ML-r2SCAN with HSE06 band edges gives Ni3Sn4 on AlGaAs2(110) (remark: this method failed a lab check) an electron Schottky barrier of 0.99 eV.

ML-HSE06 gives Ca2GePIr2 (F-43m, No. 216) an estimated band gap of 0.00 eV.

ML-r2SCAN+rVV10 gives glassy 54ZnO-46HfO2 (mol%) (remark: a learned potential made the glass) a mass per unit volume of 7.76 g/cm3.

ML-r2SCAN+rVV10 predicts that CuPd(110)/W2B(101) (remark: this method failed a lab check) has a work of separation W_sep of 4.38 J/m².

ML-r2SCAN predicts that a neutral cobalt vacancy defect in TiCoPt2 intermetallic (P4/mmm, No. 123) (under cobalt-rich conditions) has an energy of formation of 1.38 eV.

ML-r2SCAN+U predicts that La2Ca2ZnO6 (lanthanum calcium zinc oxide) (Fm-3m, No. 225) has an enthalpy of formation of -3.01 eV per atom.

ML-r2SCAN predicts that Zn3Re8SiNi3Pd (P4/mmm, No. 123) has a modulus of rigidity of 111 GPa.

ML-r2SCAN predicts that Gd3ScS6 (gadolinium scandium sulfide) (Cmc21, No. 36) has an effective mass of a hole (m*h) of 1.03 m0.